Estimates for ideal, clean interfaces

When the Ti₅Se₄(110) [I4/m]/Ta₃B₂(100) [P4/mbm] interface is calculated with ML-predicted r2SCAN+rVV10, the work per unit area to separate the interface into two free surfaces is 2.2 J/m2. We ran ML-predicted r2SCAN+rVV10 on Fm-3m LaSb(100) on Pm-3m LaPd3(100) and found that its work per unit area to separate the interface into two free surfaces is 2.3 J/m2. When the InI(001) [Cmcm]/RbCaF₃(100) [Pm3̄m] interface is calculated with ML-predicted r2SCAN+rVV10, the work per unit area to separate the interface into two free surfaces is 0.4 J/m2. When the Mn₅Ge₃(101̄0) [P6₃/mcm]/Ti₃Se₄(101̄0) [P6₃/m] interface is calculated with ML-predicted r2SCAN+rVV10, the work per unit area to separate the interface into two free surfaces is 1.4 J/m2. We ran ML-predicted r2SCAN+rVV10 on P63/mmc Be(10-11) on F-43m GaAs(111)A (remark: this method failed a lab check: work of separation) and found that its work per unit area to separate the interface into two free surfaces is 1.2 J/m2. We ran ML-predicted r2SCAN+rVV10 on the Gd₂BiO₂(001) [I4/mmm]/TbHg(111) [Pm3̄m] interface and found that its work per unit area to separate the interface into two free surfaces is 2.4 J/m2. We ran ML-predicted r2SCAN+rVV10 on the V₂MoO₈(010) [Cmm2]/LaTaO₄(001) [P2₁/c] interface and found that its work per unit area to separate the interface into two free surfaces is 1.2 J/m2. When the ScAs(100) [Fm3̄m]/CaGeN₂(001) [I4̄2d] interface is calculated with ML-predicted r2SCAN+rVV10 (remark: this method failed a lab check: work of separation), the work per unit area to separate the interface into two free surfaces is 1.8 J/m2. We ran ML-predicted r2SCAN+rVV10 on the TiAl₃(001) [I4/mmm]/Bi₂S₃(100) [Pnma] interface (remark: this method failed a lab check: work of separation) and found that its work per unit area to separate the interface into two free surfaces is 1.8 J/m2. When the NaTmS₂(101̄4) [R3̄m]/BiOCl(001) [P4/nmm] interface is calculated with ML-predicted r2SCAN+rVV10, the work per unit area to separate the interface into two free surfaces is 0.5 J/m2. When the ZnSe₂(110) [Pa3̄]/KYS₂(101̄4) [R3̄m] interface is calculated with ML-predicted r2SCAN+rVV10, the work per unit area to separate the interface into two free surfaces is 0.5 J/m2. When Pa-3 MgTe2(110) on F-43m TiNiSn(110) is calculated with ML-predicted r2SCAN+rVV10, the work per unit area to separate the interface into two free surfaces is 2.1 J/m2. When the Ru₄Si₃(001) [Pnma]/LaRh₂(100) [Fd3̄m] interface is calculated with ML-predicted r2SCAN+rVV10, the work per unit area to separate the interface into two free surfaces is 3.8 J/m2. When the Pd(110) [Fm3̄m]/Cs₂S₃(010) [Cmc2₁] interface is calculated with ML-predicted r2SCAN+rVV10 (remark: this method failed a lab check: work of separation), the work per unit area to separate the interface into two free surfaces is 1.2 J/m2. When the ErAs(100) [Fm3̄m]/ZrO₂(100) [Pca2₁] interface is calculated with ML-predicted r2SCAN+rVV10 (remark: this method failed a lab check: work of separation), the work per unit area to separate the interface into two free surfaces is 1.1 J/m2. When the Fe₄N(100) [Pm3̄m]/ScS(100) [Fm3̄m] interface is calculated with ML-predicted r2SCAN+rVV10, the work per unit area to separate the interface into two free surfaces is 2.3 J/m2.